Machine-learning estimates, not calculations

surrogate r2SCAN+rVV10 predicts that CaGeN2(001)/SrTiO3(100) has an ideal work of separation (W_sep) of 2.47 J/m^2. surrogate r2SCAN+rVV10 predicts that a Na(110)/Si3N4(10−10) (α-silicon nitride type) stack (remark: this method failed its lab check) has a separation work of 1.55 J/m^2. surrogate r2SCAN+rVV10 predicts that HoTe(100)/TiO(20-1) has an ideal work of separation (W_sep) of 1.42 J/m^2. surrogate r2SCAN+rVV10 predicts that CuPd(110) on N-ended MoN(11−20) (δ-MoN structure) (remark: this method has passed no lab check, and failed one on pairs that react) has a separation work of 2.01 J/m^2. surrogate r2SCAN+rVV10 predicts that an AgMg(110)/TiAl-terminated antiperovskite-type Ti3AlN(111) stack (remark: this method has passed no lab check, and failed one on pairs that react) has a separation work of 2.63 J/m^2. surrogate r2SCAN+rVV10 gives R-3m CaUO4(01-12) on P-3m1 Tm2O2S(0001) an ideal work of separation (W_sep) of 1.67 J/m^2. surrogate r2SCAN+rVV10 gives Cmcm BaPd(111) on Cmcm ScGe2(010) an ideal work of separation (W_sep) of 1.99 J/m^2. surrogate r2SCAN+rVV10 gives Ag(100)/CdSiAs2(110) (remark: this method failed a lab check: work of separation) an ideal work of separation (W_sep) of 1.26 J/m^2. surrogate r2SCAN+rVV10 gives P-3m1 MgI2(01-11) on P-3m1 SrZn2P2(10-11) an ideal work of separation (W_sep) of 0.55 J/m^2. surrogate r2SCAN+rVV10 gives Pm-3m TmTl(111) on Fm-3m Cu(110) an ideal work of separation (W_sep) of 2.54 J/m^2. surrogate r2SCAN+rVV10 gives TiSe(10-10)/LaPt2(111) an ideal work of separation (W_sep) of 1.78 J/m^2. surrogate r2SCAN+rVV10 predicts that Ta2N(10-10)/Mo3Te4(10-11) has an ideal work of separation (W_sep) of 2.34 J/m^2.